A substitutional fluorine impurity at the oxygen site (F_O) in AcO4V (P2_1/c) was studied in an ML model of the study of a defect (r²SCAN, against HSE06's band edges) (remark: further charges may be stable), where its defect formation energy at mid-gap under the most favorable growth conditions equals -0.12 eV.

Si dissolved in Ni at 700 K was studied in ML-r²SCAN, where its free energy of solute segregation to grain boundaries equals -0.39 eV.

Within ML-r²SCAN, Bi3RhS10SbScSr (P-1) is found to have a bulk modulus B_0 of 38.8 GPa.

Within ML-r²SCAN, BaO6SnY2 (R3) is found to have an electron band mass of 0.47 m0.

Within an ML model of a learned potential, As16Sb84 glass is found to have a density of 5.77 g cm⁻³.

Within ML-r²SCAN+rVV10, AsHo3SSe (Imm2) is found to have a bulk modulus B_0 of 94 GPa.

The (0001) surface of Lu2Ge2Se5 (P-3m1) was studied in ML-r²SCAN, where its VBM depth below vacuum equals 5.93 eV.

Within ML-r²SCAN+rVV10 with HSE06 band edges, RbDyS2(10-14) on WSe2(0001) (remark: 4f levels left out) is found to have a valence band offset (RbDyS2 relative to WSe2) of -0.22 eV.

CuGaSnS4 (I-4) was studied in ML-r²SCAN+rVV10, without spin-orbit coupling, averaged at 300 K, over all directions, where its mean hole effective mass m_h* equals 1.38 m0.

Within ML-r²SCAN, As3La2O3YZn3 (P-4m2) is found to have an E_form of -2.08 eV/atom.

amorphous Al48Si24Mg20Ti8 oxide was studied in ML-r²SCAN (remark: a learned potential made the glass), where its formation energy per atom equals -3.04 eV/atom.

Migration of the aluminum interstitial in ordered Ga0.5Al0.5P (P-4m2) (ion charge: 3, path: the easiest) was studied in ML-r²SCAN on a learned potential's paths, where its diffusion barrier equals 1.27 eV.

Cu3Fe2O6 (I4/mmm) was studied in ML-HSE06, where its electronic dielectric constant equals 5.53.

H2N2Rh (I4/mmm) was studied in ML-r²SCAN, where its bulk modulus B_0 equals 75 GPa.

Within ML-r²SCAN, BaMoN2O (C222_1) is found to have an isotropic average of the lattice thermal conductivity tensor at 300 K without isotopic disorder (phonon Boltzmann equation, r2SCAN meta-GGA) of 4.0 W/(m K).

BiCl18Cs4KNa2Pt2 (P-1) was studied in ML-r²SCAN+rVV10, where its electron band mass equals 3.3 m0.

Ca7La8Mg8Nb8ZnO48 (P3m1) (at 300 K) was studied in ML-r²SCAN+U, where its lattice thermal conductivity κ_l in the absence of isotopic disorder equals 2.37 W/(m K).

Within ML-r²SCAN with HSE06 band edges, antisite nitrogen on the carbon sublattice (N_C) in C12H15NO2 (P2_1) (remark: further charges may be stable) is found to have a (1+/0) CTL above the VBM of 1.11 eV.

Within an ML model of a learned potential, La0.46Al0.38Y0.16O1.072N0.285 glass is found to have a density of 5.00 g cm⁻³.

Within ML-r²SCAN+rVV10 with HSE06 band edges, NaHoS2(10-14) on AlAs(110) (remark: 4f levels left out) is found to have a valence band offset (NaHoS2 relative to AlAs) of -1.48 eV.

As14S55Ti15Se16 glass was studied in ML-r²SCAN+rVV10 (remark: a learned potential made the glass), where its formation energy per atom equals -0.46 eV/atom.

amorphous Al83Cu17 oxide was studied in ML-r²SCAN+rVV10 (remark: a learned potential made the glass), where its formation energy per atom equals -2.96 eV/atom.

Bi5Se8 (F-43m) was studied in ML-r²SCAN+rVV10, where its E_form equals -0.26 eV/atom.

Within ML-HSE06 + SOC, an InAs/GaAs0.4375Sb0.5625 heterostructure (substrate: AlAs(001)) (remark: this method failed a lab check) is found to have a valence band offset (InAs relative to GaAs0.4375Sb0.5625) of -0.35 eV.

an AlAs/Al0.0625Ga0.9375N heterostructure (substrate: GaN(10−10)) was studied in ML-HSE06 + SOC (remark: this method failed a lab check), where its valence band offset (AlAs relative to Al0.0625Ga0.9375N) equals 0.53 eV.

Within ML-r²SCAN, the (001) surface of ZrGe2 (Cmcm) is found to have a work function φ of 4.23 eV.

Within ML-r²SCAN, 28.1Al2O3-15.8B2O3-31.7SiO2-24.5SrO glass (mol%) (remark: a learned potential made the glass) is found to have a static dielectric constant of 6.82.

A (10-11) slab of CuO3Ti (R-3c) (from the bulk band edges) was studied in ML-HSE06, where its VBM depth below vacuum equals 7.43 eV.

Within ML-r²SCAN, a (11-1) slab of La2MnS6Zr (P2_1/c) is found to have an E_ads of CO (r2SCAN) of -0.58 eV.

ILuTe (R3m) was studied in ML-HSE06+D3, where its ε_s equals 9.9.

the LaCd(100)/SrBi2Ta2O9(100) interface was studied in ML-r²SCAN+rVV10 (remark: this method failed a lab check), where its W_sep equals 4.04 J/m2.

A (121) slab of As2O9Sc4 (Pbam) was studied in ML-r²SCAN, where its VBM depth below vacuum equals 6.03 eV.